Estimated by a model fitted to DFT

ML-estimated r2SCAN+rVV10 run on Sb2Te2Se(0001) with a BaCu2Se2(101) overlayer finished: W_sep = 0.35 J m-2
ML-estimated r2SCAN+rVV10 run on Hf2S(10-12) with a ZrRu(100) overlayer finished: W_sep = 4.93 J m-2
ML-estimated r2SCAN+rVV10 run on ScTaO4(110) with a Sr3BiN(110) overlayer finished: W_sep = 1.28 J m-2
ML-estimated r2SCAN+rVV10 run on tetragonal PbTiO3(210) with a Mo2N(100) overlayer (remark: this method failed a lab check: work of separation) finished: W_sep = 2.1 J m-2
ML-estimated r2SCAN+rVV10 run on Pbcn Rh2S3(100) on Pm-3m BaSnO3(110) finished: W_sep = 1.29 J m-2
ML-estimated r2SCAN+rVV10 run on Co2B(110) with a MoC(10-10) overlayer finished: W_sep = 5.44 J m-2
ML-estimated r2SCAN+rVV10 run on Sn(100) on top of IrO2(110) (remark: this method has passed no lab check, and failed one on pairs that react) finished: W_sep = 2.16 J m-2
ML-estimated r2SCAN+rVV10 run on LaFeO3(100) with a KZnF3(110) overlayer finished: W_sep = 1.97 J m-2
ML-estimated r2SCAN+rVV10 run on K2PtCl6(110) with a RhSi(110) overlayer (remark: this method failed a lab check: work of separation) finished: W_sep = 0.55 J m-2
ML-estimated r2SCAN+rVV10 run on Ir(001) on top of AlF3(10−10) (remark: this method failed a lab check: a work of adhesion's change between two substrates) finished: W_sep = 0.28 J m-2
ML-estimated r2SCAN+rVV10 run on Rh(111) with a HfIr3(111) overlayer finished: W_sep = 6.05 J m-2
ML-estimated r2SCAN+rVV10 run on Ta2Si(101) with an IrSi(010) overlayer finished: W_sep = 4.15 J m-2
ML-estimated r2SCAN+rVV10 run on Ta(110) on SiO2(001) (α-cristobalite structure) (remark: this method failed a lab check: a work of adhesion's change between two substrates) finished: W_sep = 2.98 J m-2
ML-estimated r2SCAN+rVV10 run on Pm-3m YZn(100) on P4/mmm PdHg(101) finished: W_sep = 2.83 J m-2
ML-estimated r2SCAN+rVV10 run on CoSi2(110) with a PrH2(111) overlayer finished: W_sep = 2.3 J m-2
ML-estimated r2SCAN+rVV10 run on Ca(100) with a LaSe(100) overlayer finished: W_sep = 0.75 J m-2